* VSc2C5 [Cmcm]: ML-r2SCAN E_form -0.4 eV per atom
* Ir3PrB2 [P6/mmm]: ML-r2SCAN G 122 GPa
* InLi2NaP2 [P-1]: ML-r2SCAN G 29 GPa
* In0.3125Al0.6875As0.875Sb0.125–In0.125Ga0.875As0.375Sb0.625 heterointerface, pseudomorphic on InP(001): ML-HSE06 with spin–orbit coupling (remark: this method failed a lab check) valence band step from In0.125Ga0.875As0.375Sb0.625 to In0.3125Al0.6875As0.875Sb0.125 -0.8 eV
* W12VSc11O48 [P2/m]: ML-r2SCAN+U G 100 GPa
* glassy Si0.67La0.33O1.57N0.17: ML-r2SCAN (remark: a learned potential made the glass) dielectric constant κ (static) 11
* germanium–Si0.875Ge0.0625Sn0.0625 heterointerface, pseudomorphic on Si(001): ML-HSE06 with spin–orbit coupling (remark: this method failed a lab check) conduction band step from Ge to Si0.875Ge0.0625Sn0.0625 -0.4 eV
* BaSrZn2O2Se2 [P3m1], In on Zn's site: ML-HSE06 (remark: further charges may be stable) ε(0/+1) − Ev 2.7 eV